Q: What does an ML model of a learned potential give for a-Ga–Sb–Se–S (6 at.% Ga, 28 at.% Sb, 35 at.% Se and 31 at.% S)?
A: The ρ is 4.54 g cm⁻³.